Rough figures, taken from calculations and perturbed at random

{"formula": "β-Ga2O3", "sg": "C2/m", "case": "Li_Ga-Zn_Ga complex", "xc": "approximate HSE06", "binding energy (attraction positive) for Li_Ga(0) + Zn_Ga(-1) → Li_Ga–Zn_Ga(-1) [eV]": 0.43}
{"formula": "monoclinic HfO2", "case": "complex of a Ba_Hf substitution and In substituting for Hf", "xc": "approximate HSE06", "remark": "the host may rearrange around Ba_Hf–In_Hf(0); the host may rearrange around Ba_Hf(+1); a lower state of Ba_Hf(+1) may be missing; the host may rearrange around In_Hf(+1)", "binding energy at E_F = the host's own trapped hole's level [eV]": 0.52}
{"formula": "α-Al2O3", "case": "substitutional Ge on the Al site adjacent to a single Mg atom replacing Al", "xc": "approximate HSE06", "binding energy at E_F = mid-gap [eV]": 0.42}
{"formula": "SiC", "sg": "P63mc", "case": "Ga_int carrying total charge +3, 4H", "xc": "approximate r2SCAN", "rate-limiting migration barrier (within the (0 0 1) plane) [eV]": 2.23}